# A fitted model's guesses for materials that may not exist

Formula & Symmetry & Case & Theory & Remark & Result \\
\hline
hexagonal KZn₄PO₇ & P6₃mc, hexagonal & - & ML-r²SCAN & - & ΔE$_f$ -1.89 eV atom⁻¹ \\
Ba$_3$Al$_2$O$_6$(103) & I4/mmm & - & ML-r²SCAN & - & ionization energy 3.44 eV \\
Cu$_5$InTe$_4$(10$\bar{1}$3) & P3m1 & - & ML-RPBE & - & DFT (RPBE) adsorption energy for H* 0.18 eV \\
junction between InGaAs (In content 50%) and InAlAs (In content 37.5%), coherently strained to (001)-oriented GaSb & - & - & ML-HSE06 with spin–orbit coupling & this method failed a lab check & conduction-band edge of In$_{0.375}$Al$_{0.625}$As above that of In$_{0.5}$Ga$_{0.5}$As 0.69 eV \\
amorphous Sb61As9S21Te9 & - & - & ML-r2SCAN+rVV10 & a learned potential made the glass & modulus of elasticity 27.4 GPa \\
P63/mmc MnTe(10-10) on P63mc AlN(11-20), fit 2 & - & - & ML-r2SCAN+rVV10 with HSE06 band edges & - & valence-band edge of MnTe above that of AlN 1.99 eV \\
La2Ag3Sn2 & C2/m & - & ML-r²SCAN & - & G-modulus 28.5 GPa \\
SrAgScS$_3$(10$\bar{2}$) & P2$_1$/m & from the bulk band edges & ML-r2SCAN+rVV10 & - & ionization energy 4.86 eV \\